Machine-learning estimates, not calculations

V2GaC (0001) (P6_3/mmc) on top of Na (110) (Im-3m)
functional: ML-predicted r2SCAN+rVV10
work of separation: 1.5 J/m²

W (110) (Im-3m) on top of BP (100) (F-43m)
functional: ML-predicted r2SCAN+rVV10
remark: this method failed a lab check: work of separation
work of separation: 4.32 J/m²

Cmcm Pd3S(110) on P63/mmc Hf(10-11)
functional: ML-predicted r2SCAN+rVV10
work of separation: 4.63 J/m²

R-3m Ba3V2O8(01-15) on I-42d CuAlTe2(103)
functional: ML-predicted r2SCAN+rVV10
work of separation: 0.89 J/m²

Cmcm Zr3AlN(001) on Pnma NiSi(111)
functional: ML-predicted r2SCAN+rVV10
work of separation: 4.49 J/m²

MgSiAs2 (001) (I-42d) on top of ZnTe (100) (F-43m)
functional: ML-predicted r2SCAN+rVV10
work of separation: 1.29 J/m²

Nb5Si3 (110) (I4/mcm) on top of Mo (110) (Im-3m)
functional: ML-predicted r2SCAN+rVV10
work of separation: 4.81 J/m²

SnO (001) (P4/nmm) on top of CaGe2O5 (100) (P-1)
functional: ML-predicted r2SCAN+rVV10
work of separation: 0.41 J/m²

Pt(001) on HfO2(111) (baddeleyite structure)
functional: ML-predicted r2SCAN+rVV10
remark: this method failed a lab check: a work of adhesion's change between two substrates
work of separation: 1.3 J/m²

TiSi2 (010) (Cmcm) on top of ZrO2 (100) (Pca2_1)
functional: ML-predicted r2SCAN+rVV10
remark: this method failed a lab check: work of separation
work of separation: 2.41 J/m²

Im-3m Ir3Ge7(100) on Fd-3m LaMg2(100)
functional: ML-predicted r2SCAN+rVV10
work of separation: 2.79 J/m²

Ti3O (10-11) (P-31c) on top of IrSi (101) (Pnma)
functional: ML-predicted r2SCAN+rVV10
work of separation: 4.4 J/m²